Estimated by a model fitted to DFT

Mo(110) [Im-3m]/Mo<sub>3</sub>Ge(100) [Pm-3n] by ML-r2SCAN+rVV10 => work of separation 4.6 J/m²
NiGe(001) [Pnma]/SrCu<sub>2</sub>O<sub>2</sub>(100) [I4<sub>1</sub>/amd] by ML-r2SCAN+rVV10 (remark: this method failed a lab check: work of separation) => work of separation 1.58 J/m²